ML-r2SCAN+rVV10 predicts that a tetragonal CuAl₂(110)/cubic BaO(100) junction, fit 2 (remark: this method failed a lab check) has an ideal work of separation of 1.23 J/m2.
ML-r2SCAN+rVV10 predicts that a hexagonal CrSb(0001)/rhombohedral Al₂O₃(01-12) junction, fit 2 (remark: this method failed a lab check) has an ideal work of separation of 1.41 J/m2.
ML-r2SCAN+rVV10 predicts that P4/nmm BiOF(001) on Im-3 CoSb3(110) (remark: this method failed a lab check) has an ideal work of separation of 0.45 J/m2.
ML-r2SCAN+rVV10 gives R3m MoS2(0001) on P-3m1 Tm2O2S(0001) (remark: this method failed a lab check) an ideal work of separation of 0.40 J/m2.
ML-r2SCAN+rVV10 predicts that a monoclinic Ni₃Sn₄(100)/cubic TiN(100) junction, fit 2 (remark: this method failed a lab check) has an ideal work of separation of 1.99 J/m2.
ML-r2SCAN+rVV10 predicts that a rock-salt NdS(100)/tetragonal Rb₂HgO₂(001) junction (remark: this method failed a lab check) has an ideal work of separation of 0.76 J/m2.
ML-r2SCAN+rVV10 predicts that P4/mmm SrNb4O6(001) on Pnma SrGd2O4(001), fit 2 (remark: this method failed a lab check) has an ideal work of separation of 1.37 J/m2.
ML-r2SCAN+rVV10 gives a tetragonal ZnF₂(101)/cubic Lu₂O₃(110) junction (remark: this method failed a lab check) an ideal work of separation of 1.63 J/m2.
ML-r2SCAN+rVV10 gives an orthorhombic CoAsS(120)/fcc Au(100) junction, fit 2 (remark: this method failed a lab check) an ideal work of separation of 1.63 J/m2.
ML-r2SCAN+rVV10 gives an orthorhombic RuSb₂(101)/orthorhombic SnS(100) junction (remark: this method failed a lab check) an ideal work of separation of 0.74 J/m2.
ML-r2SCAN+rVV10 predicts that Pnma Sb2S3(101) on Fd-3m C(100), fit 2 (remark: this method failed a lab check) has an ideal work of separation of 1.91 J/m2.
ML-r2SCAN+rVV10 gives F-43m SiGe(110) on I-42d MgGeP2(001) (remark: this method failed a lab check) an ideal work of separation of 1.83 J/m2.
ML-r2SCAN+rVV10 predicts that a tetragonal RbAgO(100)/cubic TiPtGe(110) junction (remark: this method failed a lab check) has an ideal work of separation of 1.69 J/m2.
ML-r2SCAN+rVV10 gives a cubic GaP(110)/rhombohedral CsICl₂(10-11) junction (remark: this method failed a lab check) an ideal work of separation of 0.63 J/m2.
ML-r2SCAN+rVV10 gives R-3m BaSiF6(11-20) on P42/mnm CoGa3(100) (remark: this method failed a lab check) an ideal work of separation of 0.38 J/m2.
ML-r2SCAN+rVV10 gives a pyrochlore La₂Sn₂O₇(100)/α-CdP₂(100) junction (remark: this method failed a lab check) an ideal work of separation of 1.28 J/m2.
ML-r2SCAN+rVV10 gives a tetragonal Ti₅Si₄(001)/cubic Nb₃Pt(100) junction (remark: this method failed a lab check) an ideal work of separation of 4.56 J/m2.
ML-r2SCAN+rVV10 gives a bcc Cr(110)/bcc Hf(110) junction (remark: this method failed a lab check) an ideal work of separation of 4.29 J/m2.
ML-r2SCAN+rVV10 predicts that a fluorite CaF₂(111)/cubic YPt₃(100) junction (remark: this method failed a lab check) has an ideal work of separation of 0.97 J/m2.
ML-r2SCAN+rVV10 gives a bcc Li(100)/orthorhombic NiSi(011) junction (remark: this method failed a lab check) an ideal work of separation of 2.40 J/m2.
ML-r2SCAN+rVV10 predicts that a fcc Pt(100)/rock-salt LiI(110) junction (remark: this method failed a lab check) has an ideal work of separation of 1.21 J/m2.
ML-r2SCAN+rVV10 predicts that a trigonal MgCl₂(0001)/tetragonal AlInAs₂(112) [zincblende (110)] junction (remark: this method failed a lab check) has an ideal work of separation of 0.16 J/m2.
ML-r2SCAN+rVV10 gives a B₂₇-TiB(001)/cubic TmAu(111) junction (remark: this method failed a lab check) an ideal work of separation of 3.22 J/m2.
ML-r2SCAN+rVV10 gives a cubic BAs(110)/trigonal Se(10-10) junction (remark: this method failed a lab check) an ideal work of separation of 0.76 J/m2.
ML-r2SCAN+rVV10 gives a hexagonal Zr₅Ge₃(10-11)/tetragonal Ba₂Nb₅O₉(001) junction (remark: this method failed a lab check) an ideal work of separation of 2.23 J/m2.
ML-r2SCAN+rVV10 predicts that a rhombohedral Bi₄Se₃(0001)/perovskite GdScO₃(100) junction (remark: this method failed a lab check) has an ideal work of separation of 0.42 J/m2.
ML-r2SCAN+rVV10 gives a rhombohedral Ni₃Se₂(10-11)/defect chalcopyrite ZnAl₂Se₄(100) junction (remark: this method failed a lab check) an ideal work of separation of 0.41 J/m2.
ML-r2SCAN+rVV10 predicts that a monoclinic Cu₂GeS₃(010)/hexagonal InGaO₃(11-20) junction (remark: this method failed a lab check) has an ideal work of separation of 1.28 J/m2.
ML-r2SCAN+rVV10 predicts that Pm-3m HoHg(110) on P63mc CdSe(10-10) (remark: this method failed a lab check) has an ideal work of separation of 1.40 J/m2.
ML-r2SCAN+rVV10 predicts that a cubic FeCo(110)/spinel MgIn₂S₄(100) junction (remark: this method failed a lab check) has an ideal work of separation of 1.87 J/m2.
ML-r2SCAN+rVV10 gives a rhombohedral RbNdO₂(10-14)/α-BiNbO₄(010) junction (remark: this method failed a lab check) an ideal work of separation of 0.95 J/m2.
ML-r2SCAN+rVV10 predicts that Immm Rb2PtS2(011) on P-4m2 AlGaAs2(112) [zincblende (110)] (remark: this method failed a lab check) has an ideal work of separation of 0.30 J/m2.